This document contains no calculations or measurements, only machine-learned estimates of what each named method would give. Some random noise has been added.

The ML-estimated HSE data give the E_bind for neutral defects (isolated defects minus complex) for the Y_Al-Ta_i complex in corundum (Al2O3) as 0.57 eV.
Q: What is the ML-estimated HSE binding energy (positive if they attract) (between neutral defects) for interstitial Fe next to interstitial Na in BN (F-43m)? A: 3.11 eV.
When the Zr-W pair (Zr_{i}–W_{i}) in GaN (gallium nitride) is treated with ML-estimated HSE, the association energy for neutral pair from neutral constituents (isolated defects minus complex) is 2.5 eV.
What does ML-estimated HSE give for the E_bind (neutral pair from neutral constituents, energy cost of separating the pair) of a Be–Li defect pair (Be_Si–Li_i) in 4H-silicon carbide? 3.3 eV.
The value we adopt for the ML-estimated HSE E_bind (neutral pair from neutral constituents, energy released on pairing) of the (Ni_Ti + Be_Ti) complex in rutile TiO2 is 0.2 eV.
For the boron–vacancy complex (Bᵢ–V_O) in monoclinic HfO₂ (P2₁/c), ML-estimated HSE gives the Eb (neutral defects, energy cost of separating the pair) as about 1.36 eV.
The ML-estimated HSE data give the binding energy of the complex (neutral defects, > 0 is attractive) for the (Ni_Sn + Cl_O) complex in rutile SnO2 (#136) as 3.06 eV.
With the ML-estimated HSE functional, the binding energy (positive if they attract) (between neutral defects) for the Fe-P pair (Fe_i–P_Hf) in m-HfO2 works out to 4.3 eV.
For a system consisting of the Sb_Ti-V_Ti complex in antiferrodistortive O3SrTi, the ML-estimated HSE binding energy (positive if they attract) (between neutral defects) is 3.5 eV.
For F on O's site next to H on O's site in bixbyite In2O3 (Ia-3), the ML-estimated HSE association energy (neutral defects, isolated defects minus complex) is 0.0 eV.
The binding energy E<sub>b</sub> (neutral pair from neutral constituents, isolated defects minus complex) that ML-estimated HSE assigns to Na on Zn's site next to interstitial B in zinc-blende ZnSe (F-43m) is about 2.8 eV.
For the (Mn$_{\mathrm{Ga}}$ + Te$_{\mathrm{Sb}}$) complex in GaSb, the binding energy (positive if they attract) (between neutral defects) expected from ML-estimated HSE is 0.7 eV.
For a F–Cr defect pair (F_i–Cr_B) in cubic BAs, the binding energy (positive if they attract) (between neutral defects) at the ML-estimated HSE level of theory is about 1.36 eV.
For Hf on Ge's site next to interstitial H in alpha-quartz GeO2 (P3121), ML-estimated HSE gives the complex binding energy (positive = bound) for neutral defects as about 1.1 eV.
As for a C dopant on a Te site next to Al in an interstitial position in cubic cadmium telluride, the complex binding energy for neutral pair from neutral constituents (positive = bound) with ML-estimated HSE comes out at about 3.5 eV.
In this work, the pair binding energy (positive means attraction) for neutral defects for Au_i–Cr_i in cubic scandia (Ia-3) at the ML-estimated HSE level is 2.9 eV.
The ML-estimated HSE binding energy (positive if they attract) (between neutral defects) for S on P's site next to Si on In's site in zinc-blende InP (F-43m) is -0.14 eV.
